A fitted model's guesses for real and hypothetical materials (not calculations)

When the cubic Ba3SnO (110)/tetragonal MnO2 (100) interface is calculated with ML-r2SCAN+rVV10 with HSE06 band edges (remark: this method failed a lab check), the electron injection barrier is 0.30 eV.
When the (20-1) surface plane of Ba2Fe3B5 (C2) is calculated with ML-r²SCAN, the specific surface energy is 0.93 J/m².
We ran ML-r²SCAN on amorphous Zn45Co29La26 oxide (remark: a learned potential made the glass) and found that its static dielectric constant is 17.3.
When substitutional Fe on the Mg site in RbMgF3 (rubidium magnesium fluoride) (P6_3/mmc) (in the growth that favours it most) is calculated with ML-r2SCAN with HSE06 band edges (remark: further charges may be stable), the formation energy with the Fermi level at midgap is 0.09 eV.
When the BiLuO3/PbSn0.5Ti0.5O3 heterojunction on a (001) PbSnO3 substrate is calculated with an ML model of a dielectric-dependent hybrid+SOC (remark: this method failed a lab check), the ΔE_v (first layer relative to the second layer) is 0.25 eV.
When Br vacancy in ZrNBr (P4/nmm) is calculated with ML-r2SCAN+rVV10 with HSE06 band edges (remark: further charges may be stable), the (1+/0) charge transition level above the VBM is 2.53 eV.
We ran ML-r2SCAN+U on MgMnV4O12 (P1) and found that its hole effective mass is 10.5 m0.
When Mg9Ag4Pt19C3 (Amm2) is calculated with ML-r²SCAN, the bulk elastic modulus is 169 GPa.